ML estimates for known or invented materials (not simulated directly):

According to ML-PBEsol with spin–orbit coupling, Ca3Ir4Ga4 (I-43m) has an intrinsic resistivity at 300 K of 115 uOhm cm. At the ML-r2SCAN+rVV10 level, Pd(100) covered by SrCO3(101) (remark: this method failed a lab check) shows a work of separation of 0.88 J/m^2. According to ML-HSE06, AgHgSeBr(001) (Pmma) (from the bulk band edges) has an E_vac − E_VBM of 6.52 eV. According to ML-r2SCAN+rVV10 with HSE06 band edges, the CoAl(110)–Si3N4(0001) (α-silicon nitride structure) interface has an electron barrier height of 3.97 eV.